Compound & Space group & System & Method & Result \\
\hline
K3BaYZrSb4 & P-1 & carriers: holes & ML-HSE06 with spin-orbit coupling where it matters, averaged at 300 K, over all directions & mean hole mass in HSE06 0.85 mₑ \\
monoclinic FrRbCu$_2$Te$_2$ & No. 8 & - & ML-r²SCAN & hole mass 0.53 m_e \\
monoclinic Ge$_9$H$_{14}$Cl$_2$OTi & No. 4 & - & ML-r2SCAN+rVV10 & hole mass 2.75 m_e \\
tetragonal RbAl$_6$Ag$_2$P$_3$Se$_{10}$ & No. 121 & - & ML-r2SCAN+rVV10 & hole mass 1.60 m_e \\
orthorhombic PtSiO$_4$ & No. 43 & - & ML-r²SCAN & hole mass 3.2 m_e \\
Sr3AgN3 & P63/m & - & ML-r²SCAN & hole mass 1.83 m_e \\
monoclinic AuGaTeS & No. 9 & - & ML-r2SCAN+rVV10 & hole mass 0.52 m_e \\
orthorhombic Cs$_3$RbCe$_3$PuO$_{14}$ & No. 74 & - & ML-r2SCAN+U & hole mass 4.2 m_e \\
V(AsO4)F & P2/c & - & ML-r2SCAN+U & hole mass 13.0 m_e \\
orthorhombic Ba$_2$PrInSe$_5$ & No. 36 & - & ML-r2SCAN+rVV10 & hole mass 1.08 m_e \\
triclinic ZnMn$_3$O$_{10}$ & No. 1 & - & ML-r2SCAN+U & hole mass 24.9 m_e \\
Cs2RbGd2Br9 & P-3m1 & - & ML-r2SCAN+rVV10 & hole mass 2.12 m_e \\
Ba3SrLi4Cl12 & P21 & - & ML-r2SCAN+rVV10 & hole mass 5.0 m_e \\
tetragonal Cu$_3$TaTe$_4$ & No. 111 & - & ML-HSE06 with spin-orbit coupling where it matters, averaged at 300 K, over all directions & mean hole mass in HSE06 0.51 mₑ \\
triclinic RbH$_2$Cl$_3$O$_9$ & No. 1 & - & ML-r²SCAN & hole mass 13.3 m_e \\
β-SrAl$_2$O$_4$ & No. 173 & - & an ML model of a calculation of effective masses (r2SCAN on HSE06's structure, without spin-orbit coupling) & mean hole mass 5.8 mₑ \\
trigonal LaCdAsSe & No. 156 & - & ML-r2SCAN+rVV10 & hole mass 0.64 m_e \\
Ba2Sr2SbAsO & I4mm & - & ML-r2SCAN+rVV10 & hole mass 0.33 m_e \\
monoclinic Cd$_5$In$_2$Hg$_2$Te$_{10}$ & No. 4 & - & ML-HSE06 with spin-orbit coupling where it matters, averaged at 300 K, over all directions & mean hole mass in HSE06 0.57 mₑ \\
Tl2SiBr6 & P4/mnc & - & ML-r2SCAN+rVV10 & hole mass 1.24 m_e \\
tetragonal HoNbO$_4$ & No. 88 & - & ML-r²SCAN & hole mass 2.60 m_e \\
trigonal C$_4$H$_8$CdF$_4$MoN$_2$O$_4$ & No. 154 & - & ML-r2SCAN+rVV10 & hole mass 4.6 m_e \\
triclinic B$_{11}$H$_{19}$NS & No. 2 & - & ML-r2SCAN+rVV10 & hole mass 11.3 m_e \\
orthorhombic In$_9$Ga$_6$As$_5$P$_{10}$ & No. 36 & - & ML-r2SCAN+rVV10 & hole mass 0.50 m_e \\